Estimates, from a fitted model

compound | ML-estimated low-frequency dielectric constant
Na2Zn(CO3)2 = 7.7
Sr4ErB3O10 = 10.5
Cu₀.₁₉Mg₀.₈₁O = 10.1
Gd₂TlCrSe₂S₃ = 23.5
Tb₂CdGe₂O₈ = 11.4
MgB₄O₇ = 7.5
SrBiO₂(NO₃) = 13.2
CoSn2(BO4)2 = 9.7
Nd7Te3PO10 = 18.2
Ho₀.₉₆La₀.₀₄MnO₃ = 17.5